ML estimates (not simulated directly)

formula & space group & method & remark & result \\
\hline
Zr$_3$As$_2$(11$\bar{2}$0) & R$\bar{3}$c, No. 167 & ML-PBEsol & - & surface formation energy 1.73 J m-2 \\
U$_2$IrC$_2$ & I4/mmm, No. 139 & ML-r2SCAN, quasi-harmonic to first order & - & average linear CTE at 300 K (r2SCAN) 6.4 ppm/°C \\
Cd$_2$In$_4$CuSe$_2$S$_4$ & P3m1, No. 156 & ML-HSE06 & - & estimated band-gap energy 0.08 eV \\
hexagonal Ta$_4$AlC$_3$(0001)/cubic FeS$_2$(100) interface & - & ML-r2SCAN+rVV10 with HSE06 band edges & this method failed a lab check & electron barrier height 0.35 eV \\